Machine-learning estimates, not calculations

| Crystal | Theory | Remark | Work of separation [J/m²] |
|---|---|---|---|
| YRh₂(111) deposited on cubic TaN(100) | ML-estimated r²SCAN+rVV10 | - | 2.41 |
| TaN(11-20) [P-6m2] deposited on Nb₅Si₃(101) | ML-estimated r²SCAN+rVV10 | - | 4.54 |
| Bi₃Se₄(0001) deposited on hexagonal ZnS(10-10) | ML-estimated r²SCAN+rVV10 | this method failed a lab check: work of separation | 0.23 |
| ZnTe(110) deposited on Ag₂SeO₄(011) | ML-estimated r²SCAN+rVV10 | - | 0.76 |
| Fe₃Al₂Si₄(021) deposited on CuAlSe₂(110) | ML-estimated r²SCAN+rVV10 | this method failed a lab check: work of separation | 1.24 |
| I4/mmm HfH2(112) on Fm-3m Ir(100) | ML-estimated r²SCAN+rVV10 | - | 4.3 |
| PdGa(100) deposited on Ba₂NF(01-12) | ML-estimated r²SCAN+rVV10 | this method failed a lab check: work of separation | 0.68 |
| P63/mmc InGaO3(0001) on I-42d AgAlTe2(103) | ML-estimated r²SCAN+rVV10 | - | 1.31 |